ML-HSE06+SOC predicts that In0.0625Al0.9375As0.5P0.5/GaAs0.9375Sb0.0625 on AlAs0.75P0.25(001) (remark: this method failed a lab check) has a conduction band offset (second layer relative to the first layer) of 0.07 eV.
ML-HSE06+SOC gives an AlGaP (68.75% Al)/InAsP (37.5% P) heterostructure on InP(001) (remark: this method failed a lab check) a conduction band offset (second layer relative to the first layer) of -0.33 eV.
ML-HSE06+SOC predicts that a GaAsSb (56.25% Sb)/GaAsSb (75% Sb) heterostructure on InP(001) (remark: this method failed a lab check) has a conduction band offset (second layer relative to the first layer) of 0.13 eV.
ML-HSE06+SOC gives a SiGe (90.625% Ge)/Zn₀.₇₅Mg₀.₂₅S₀.₂₅Se₀.₇₅ heterostructure on GaAs(001) (remark: this method failed a lab check) a conduction band offset (second layer relative to the first layer) of 0.07 eV.
ML-HSE06+SOC gives an InGaP (50% In)/InAlAs (75% In) heterostructure on GaAs(110) (remark: this method failed a lab check) a conduction band offset (second layer relative to the first layer) of -0.40 eV.
ML-HSE06+SOC gives a SiGe (62.5% Ge)/HgMgS (12.5% Hg) heterostructure on GaAs(001) (remark: this method failed a lab check) a conduction band offset (second layer relative to the first layer) of 0.04 eV.
ML-HSE06+SOC predicts that a ZnMgS (18.75% Zn)/In₀.₆₈₇₅Ga₀.₃₁₂₅As₀.₂₅P₀.₇₅ heterostructure on AlAs(001) (remark: this method failed a lab check) has a conduction band offset (second layer relative to the first layer) of -0.69 eV.
ML-HSE06+SOC gives an InPSb (43.75% Sb)/In₀.₅₆₂₅Al₀.₃₇₅Ga₀.₀₆₂₅As₀.₇₅P₀.₂₅ heterostructure on GaSb(001) (remark: this method failed a lab check) a conduction band offset (second layer relative to the first layer) of 0.08 eV.
ML-HSE06+SOC predicts that In0.75Al0.25As/Al0.9375Ga0.0625As0.375Sb0.625 on GaP(001) (remark: this method failed a lab check) has a conduction band offset (second layer relative to the first layer) of 0.07 eV.
ML-HSE06+SOC gives a GaSb/CdTe heterostructure on InP(001) (remark: this method failed a lab check) a conduction band offset (second layer relative to the first layer) of -0.27 eV.
ML-HSE06+SOC predicts that a Ge/ZnSSe (43.75% Se) heterostructure on Ge(110) (remark: this method failed a lab check) has a conduction band offset (second layer relative to the first layer) of 0.01 eV.
ML-HSE06+SOC gives Si0.78125Ge0.125Sn0.09375/Si0.4375Ge0.5625 on Si0.375Ge0.625(001) (remark: this method failed a lab check) a conduction band offset (second layer relative to the first layer) of 0.19 eV.